monoclinic SrGa₂GeSiO₈ in C2/c, #15 by ML-r2SCAN meta-GGA -> hole mass 7.5 m_e
NaSc(SeO3)2 in P-3 by ML-r²SCAN+rVV10 -> hole mass 2.89 m_e
hexagonal Ca₅NiH₁₀N₈O₄ in P6₃, #173 by ML-r²SCAN+rVV10 -> hole mass 7.9 m_e
monoclinic Rb₂H₇As₃O₉ in C2/c, #15 by ML-r2SCAN meta-GGA -> hole mass 13.2 m_e
Cs11Na7Li28HgSb16 in I23 by ML-r²SCAN+rVV10 -> hole mass 0.85 m_e
tetragonal CuZn₂AlS₄ in I-4, #82 by ML-r²SCAN, averaged at 300 K, over all directions -> mean hole mass 1.53 mₑ
Ge3OF4 in P213 by ML-r²SCAN+rVV10 -> hole mass 4.2 m_e
monoclinic PaInO₄F in C2/m, #12 by ML-r2SCAN meta-GGA -> hole mass 2.84 m_e